Q: What does an ML model of the study of a defect (r²SCAN, against HSE06's band edges) give for As incorporated on the Cu sublattice in Sn3Zn3Cu6Se4S8 in Cm (remark: further charges may be stable)?
A: The defect's formation energy in mid-gap, under the growth that favours it is 2.02 eV.

Q: What does ML-r²SCAN with HSE06 band edges give for interstitial Hf in Sm2Hf2O7 in Fd-3m (in the growth that favours it most) (remark: further charges may be stable)?
A: The formation energy with Fermi level in mid gap is -0.17 eV.